{"formula": "I4_1/amd BaCu2O2(100)/Pbcn MgNb2O6(100) heterojunction", "xc": "ML-r2SCAN+rVV10 with HSE06 band edges", "Ec(film) - Ec(substrate) [eV]": -0.12}
{"formula": "F-43m AlAs(110)/Cmcm Ca3Sn2O7(100) heterojunction, lattice match 2", "xc": "ML-r2SCAN+rVV10 with HSE06 band edges", "Ec(film) - Ec(substrate) [eV]": 0.33}